These calculated values have been blurred a little, so none is exact

[approximate HSE06] SiC (P63mc), mobile interstitial Zn, q = +2, 4H: migration barrier (within the (0 0 1) plane) = 1.48 eV